# Surrogate-model predictions (not simulated directly)

crystal  space group  theory  ε″ (interband, 1.25 eV)
Tm2Mo3Si4  P21/c  ML-r2SCAN  26.6
Ti2ZrV4  I4/mmm  ML-r2SCAN  33.8
MnVZr2Ge2  P-4m2  ML-r2SCAN  26.5
La12Al4In5Ge5  Pmmm  ML-r2SCAN  27.5
Ca2KGe18  P-1  ML-r2SCAN  6.9
AlMg2Sr  Cmcm  ML-r2SCAN  29.5
Ag4MgSc3  R-3m  ML-r2SCAN  10.5
SnHfS  P4/nmm  ML-r2SCAN  10.2
Al6Mg5Y  C2/m  ML-r2SCAN  46.4
Ge5Sn2Pt4  Pbam  ML-r2SCAN  30.2
Al2Rh5Mg2Sb  P4/mbm  ML-r2SCAN  26.1
AlBeCo2  Fm-3m  ML-r2SCAN  19.9
Sc3Rh7Pt2  R-3m  ML-r2SCAN  52.8
GaZnIrV  F-43m  ML-r2SCAN  17.8
RbV3Sb5  P6/mmm  ML-r2SCAN+rVV10  13.4
GaPtNi  R3m  ML-r2SCAN  29.8